Compound  Method  Remark  Average CN
amorphous Si58C42 at 2.343 g/cm³  ML-r2SCAN+rVV10  a learned potential made the glass; the potential biases the coordination  3.8
amorphous As23Ge27Si10Te40  ML-r2SCAN+rVV10  a learned potential made the glass  3.0
amorphous Ge30Ag9Te37Se24  ML-r2SCAN+rVV10  a learned potential made the glass  3.1
Ge₀.₃₈As₀.₄₂P₀.₂ glass  ML-r2SCAN+rVV10  a learned potential made the glass  3.4
Si₀.₁B₀.₇₂P₀.₁₈ glass  ML-r²SCAN  a learned potential made the glass  7.1
glassy Co₀.₆₁Fe₀.₀₅B₀.₃₄  ML-r²SCAN  a learned potential made the glass  11.8
Si₀.₃₉Sb₀.₂₃Te₀.₃₈ glass  ML-r2SCAN+rVV10  a learned potential made the glass  3.0
amorphous Hf42Ta29B14Nb15  ML-r²SCAN  a learned potential made the glass  12.1
Nb₀.₄₇Mo₀.₁₁N₀.₂₅H₀.₁₇ glass (ρ = 2.103 g/cm³)  ML-r2SCAN+rVV10  a learned potential made the glass; the potential biases the coordination  6.8
Ga₀.₂₈Zn₀.₁₉Te₀.₂₄S₀.₂₉ glass  ML-r2SCAN+rVV10  a learned potential made the glass  3.6
Zr₀.₅₈W₀.₀₉H₀.₃₃ glass (ρ = 2.216 g/cm³)  ML-r2SCAN+rVV10  a learned potential made the glass; the potential biases the coordination  8.4
silicon-carbon-hydrogen glass (57 at.% Si, 35 at.% C and 8 at.% H, ρ = 2.323 g/cm³)  ML-r2SCAN+rVV10  a learned potential made the glass; the potential biases the coordination  3.9